crystal  space group  system  method  antisite pair formation energy (nearby sites) [eV]
Ge<sub>3</sub>Nb<sub>2</sub>  Pbcn, #60  germanium–niobium anti-site defect pair, charge: 0  ML-DFT (r2SCAN)  3.38